ML estimates for real and hypothetical materials:

Compound & Symmetry & Case & Theory & Remark & Result \\
\hline
SrSnSb2 & I-42d & - & ML-DFT (r2SCAN) & - & electronic dielectric constant 13.3 \\
Ti4FeSi & #124 & (001) facet & ML-r2SCAN+rVV10 & - & work function 4.38 eV \\
H10C10N3 & #13 & - & ML-r2SCAN+rVV10 & - & incompressibility 12.7 GPa \\
ScMg5Ni & #63 & - & ML-DFT (r2SCAN) & - & elastic shear modulus 26.2 GPa \\
Ga9Cu4P3O24 & #15 & at 300 kelvin & ML-DFT (r2SCAN) & - & lattice thermal conductivity κl in the absence of isotopic disorder 2.29 W m-1 K-1 \\
ordered Rb0.5Na1.5CuF5 & #164 & - & ML-hybrid DFT (HSE06) & - & estimated Eg 3.81 eV \\
BaOsO4 & #14 & - & ML-hybrid DFT (HSE06) & - & estimated Eg 2.18 eV \\
amorphous Hf0.73Si0.27OxNy (N/(N+O) = 0.05) & - & - & ML-r2SCAN+rVV10 & a learned potential made the glass & Young's modulus 126 GPa \\
monolayer PtTe2 on NbC(100) & - & - & ML-r2SCAN+rVV10 with HSE06 band edges & this method failed a lab check & n-type Schottky barrier 0.50 eV \\
Ta5Cu & Cmmm & (001) surface & ML-DFT (r2SCAN) & - & surface energy per unit area 2.56 J m-2 \\
Cd5Al4S11 & #5 & (001) facet, from the bulk band edges & ML-r2SCAN+rVV10 & - & ionisation energy 6.54 eV \\
NbN(100)/1L-PtS2 junction & - & - & ML-r2SCAN+rVV10 & - & unrelaxed work of adhesion 1.98 J m-2 \\
amorphous Ti35Ge33Si32 oxide & - & - & ML-r2SCAN+rVV10 & a learned potential made the glass & Young's modulus 61 GPa \\
YIr2 on top of Si(111), with interfacial O & - & - & ML-DFT (r2SCAN) & - & γ_int -1.47 J m-2 \\
TeO3 & #13 & - & ML-DFT (r2SCAN) & - & static εr 9.7 \\
Li2KV3F12 & #2 & - & ML-r2SCAN+U & - & formation energy -3.20 eV atom⁻¹ \\
CsAlMo2O8 & P-3m1 & - & ML-DFT (r2SCAN) & - & me* 6.0 m_0 \\
B1 LiF(100)/m-LaVO4(011) junction & - & - & ML-r2SCAN+rVV10 & this method failed a lab check & interfacial work of separation 0.44 J m-2 \\
BaCuScTe2Se & #63 & Zn_{Te} & ML-r2SCAN+rVV10 with HSE06 band edges & further charges may be stable & E(1+/0) - E_VBM 0.57 eV \\
HfP2 & P21/m & P and Hf on each other's sites, charge: 0 & ML-r2SCAN+rVV10 & - & site-exchange energy for two neighboring atoms 3.86 eV \\
ordered CaSe0.5S0.5 & #122 & at 300 kelvin & ML-r2SCAN+rVV10 & - & lattice thermal conductivity κl in the absence of isotopic disorder 4.9 W m-1 K-1 \\
monoclinic Ni3Sn4(001)/cubic CaS(100) junction & - & - & ML-r2SCAN+rVV10 & this method failed a lab check & interfacial work of separation 0.70 J m-2 \\
ordered Na0.5Li0.5As4BrO6 & #59 & - & ML-r2SCAN+rVV10 & - & elastic shear modulus 14.7 GPa \\
MgTe/ZnxCd1−xTe (x = 0.1875) heterojunction, strained to In0.5Al0.5As0.25Sb0.75 (001) & - & - & ML-HSE06 + spin-orbit coupling & this method failed a lab check & conduction band step from MgTe to Zn0.1875Cd0.8125Te -0.90 eV \\
Cd(10-10)/1L-SnS2 junction & - & - & ML-r2SCAN+rVV10 with HSE06 band edges & this method failed a lab check & n-type Schottky barrier 0.14 eV \\
cubic CuI(110)/rhombohedral InGaZnO4(11-20) heterointerface & - & - & ML-r2SCAN+rVV10 with HSE06 band edges & - & valence band step from InGaZnO4 to CuI 2.18 eV \\
Ti3C2Cl2/1L-WSi2N4 junction & - & - & ML-r2SCAN+rVV10 with HSE06 band edges & this method failed a lab check & n-type Schottky barrier 1.90 eV \\
Y4MgRh5 & #123 & - & ML-DFT (r2SCAN) & - & ρ(300 K) 7.9 μΩ-cm \\
Zr4SnB2C2 & #187 & - & ML-DFT-PBEsol & - & incompressibility 177 GPa \\
La2BrHCl2 & #72 & Te_{Cl} & an ML model of the study of a defect (r2SCAN, against HSE06's band edges) & further charges may be stable & energy of formation of the defect with the Fermi energy at the gap centre, in the growth limit that favours it 0.81 eV \\
Ca5Si3 on top of BeTe(110) & - & - & ML-DFT (r2SCAN) & - & γ_int -1.05 J m-2 \\
Rb2TcI5Cl & #107 & - & ML-hybrid DFT (HSE06) & - & estimated Eg 1.79 eV \\